ML-DFT (r2SCAN) gives Mn4SnO8 in R-3m, #166 a magnetic moment of 0.211 μ_B/atom. ML-DFT (r2SCAN) gives Tb2InFe2C3 in P-6m2, #187 (remark: 4f moments left out) a magnetic moment of 0.000 μ_B/atom. ML-DFT (r2SCAN) gives ZnTi2V2N3 in Pmm2, #25 a magnetic moment of 0.000 μ_B/atom. ML-r2SCAN+rVV10 gives TlTePuSe3 in Cmcm a magnetic moment of 0.000 μ_B/atom. ML-DFT (r2SCAN) gives Mg2CuGa in Pmmn, #59 a magnetic moment of 0.000 μ_B/atom. ML-hybrid DFT (HSE06) predicts that Zn7TlInSi7As16 in P1, #1 has a magnetic moment of 0.000 μ_B/atom. ML-rev-vdW-DF2 gives Zr3Ta2H3N2 in P3m1, #156 a magnetic moment of 0.000 μ_B/atom. ML-HSE06+D3 predicts that MgAs4 in R-3m, #166 has a magnetic moment of 0.000 μ_B/atom. ML-DFT (r2SCAN) gives YCo2Sn in Fm-3m, #225 a magnetic moment of 0.000 μ_B/atom. ML-DFT (r2SCAN) gives TiAg8Ge7Si8As24 in Cm, #8 a magnetic moment of 0.000 μ_B/atom. ML-r2SCAN+rVV10 predicts that MgCN2 (magnesium carbodiimide) in P4_2/mmc, #131 has a magnetic moment of 0.000 μ_B/atom. ML-hybrid DFT (HSE06) gives NaGd5Si12O2N20 in P4, #75 a magnetic moment of 0.007 μ_B/atom.